Neural-network predictions:

Ba₈Ir₂Au [C2/m] by ML-DFT (r2SCAN) → predicted E_gap 0.00 eV
chromium tantalate (CrTaO₄) [P2/m] by ML-hybrid DFT (HSE06) → predicted E_gap 3.37 eV
TlAsS2 [P-1], at 300 K by ML-DFT (r2SCAN) → κ_lat without phonon-isotope scattering 0.52 W m-1 K-1
tetragonal Ti₅Te₄(100) on a monoclinic Y₂MoO₆(110) substrate by ML-r2SCAN+rVV10 (remark: this method failed a lab check) → work of separation 0.86 J/m^2
scandium orthophosphate (ScPO₄) [I4₁/amd], H at an interstitial site (Hᵢ) by an ML model of the study of a defect (r2SCAN, against HSE06's band edges) (remark: further charges may be stable) → defect formation energy for a midgap Fermi level, minimized over the allowed atomic chemical potentials 1.67 eV
Fddd TiGe2(001) on Fm-3m CrN(100) by ML-r2SCAN+rVV10 (remark: this method failed a lab check) → work of separation 2.06 J/m^2
amorphous In₃₅Te₃₆S₂₉ (at.%) by ML-r2SCAN+rVV10 (remark: a learned potential made the glass) → density 5.23 g/cm3
amorphous Se27Te73 by ML-r2SCAN with HSE06's shift (remark: a learned potential made the glass; this method failed a lab check) → predicted optical band gap (Tauc) 0.57 eV
amorphous Si₄₅N₃₅H₂₀ (2.530 g/cc) by ML-DFT (r2SCAN) (remark: a learned potential made the glass) → dielectric constant κ (static) 9.3
monolayer Sb₂Te₃ supported on Y(10-10) by ML-r2SCAN+rVV10 → work of adhesion W_adh for rigid separation 4.77 J/m^2
KNaCuLaO4 [I-4] by ML-DD-RSH-CAM with spin-orbit coupling → predicted E_gap 3.78 eV
trigonal SrMg₂As₂(0001) covered by hexagonal Co(0001) by ML-r2SCAN+rVV10 with HSE06 band edges (remark: this method failed a lab check) → n-type SBH 0.52 eV
HoAgO₂ [R-3m] by ML-hybrid DFT (HSE06) → static k value 10.1
GdSc₄Fe₅ [P4/m] by ML-DFT (r2SCAN) → plasma frequency 2.95 eV
zinc cyanamide (ZnCN₂) [I-42d], Co-on-Zn substitution (CoZn) by ML-r2SCAN with HSE06 band edges (remark: further charges may be stable) → acceptor ionization energy (0/-) 3.79 eV
Zn₃BeTe₄ [P-43m], Be vacancy (VBe) by ML-hybrid DFT (HSE06) (remark: further charges may be stable) → acceptor ionization energy (0/-) 0.25 eV